Calculated results with some random noise added

approximate r²SCAN run on α-quartz GeO2, migration of the calcium interstitial, +2 charge state finished: migration barrier (along [0 0 1]) = 0.16 eV
approximate r²SCAN run on SnO2 (P42/mnm), Zr migration by the interstitial mechanism, rutile, charge +4 finished: migration barrier (along [0 0 1]) = 1.22 eV
approximate HSE06 run on α-quartz SiO2, migration of the gallium interstitial, +1 charge state finished: migration barrier (along [0 0 1]) = 0.38 eV
approximate r²SCAN run on orthorhombic YF3, migration of the nickel interstitial, neutral finished: migration barrier (along [0 1 0]) = 0.82 eV
approximate HSE06 run on rutile TiO2, V_{Ti}-mediated W_{Ti} diffusion, -2 charge state finished: migration barrier (along [0 0 1]) = 2.18 eV
approximate r²SCAN run on θ-Al2O3, migration of the lithium interstitial, +1 charge state finished: migration barrier (along [0 1 0]) = 0.42 eV